According to ML-r²SCAN, GaIr2Zn5 (space group #71) has a states at Fermi level with spin-orbit coupling of 0.28 per eV per atom.